crystal, space group, system, functional, remark, result
NiPt2, No. 139, -, ML-r2SCAN, -, G 93 GPa
(10-12)-oriented BaAg2GeS4 surface, No. 152, -, ML-r²SCAN+rVV10, -, ionization potential 5.14 eV
amorphous As39S34Sb18Te9, -, -, an ML model of a learned potential, -, mass density 4.24 g/cm³
Th3B2, No. 127, "neutral V_Th defect, Th-rich growth conditions", ML-r2SCAN, -, formation energy E_f 2.16 eV
a-Y0.8Mg0.2O1.4 on top of 4H-SiC, -, -, ML-r²SCAN with hybrid band edges, a learned potential made the glass; this method failed a lab check, conduction band offset (barrier for electrons) -0.03 eV
junction between Hg0.375Mg0.625Se0.0625Te0.9375 and Hg0.375Cd0.625Se0.5625Te0.4375 on CdTe(110), -, -, ML-HSE06 + SOC, this method failed a lab check, valence-band edge of Hg0.375Mg0.625Se0.0625Te0.9375 above that of Hg0.375Cd0.625Se0.5625Te0.4375 -0.18 eV
CdBeTe2, I-42d, "Li on Be's site, in the growth that favours it most", ML-r²SCAN+rVV10 with HSE06 band edges, further charges may be stable, defect formation energy E^f for a mid-gap Fermi level -0.26 eV
(01-1)-oriented RuW8Se13S14 surface, No. 2, from the bulk band edges, ML-HSE06, -, ionization potential 5.43 eV
CuC4H4O4·H2O, No. 31, -, ML-HSE06, -, estimated bandgap 4.14 eV
Pt2CrSe2, No. 13, -, ML-r²SCAN+rVV10, -, Drude plasma energy ħΩ_p 2.39 eV
SbS2·H2S, No. 15, -, ML-r²SCAN+U, -, estimated bandgap 1.43 eV
(112)-oriented defect stannite CdIn2Te4 surface, -, from the bulk band edges, ML-r²SCAN+rVV10, -, ionization potential 5.57 eV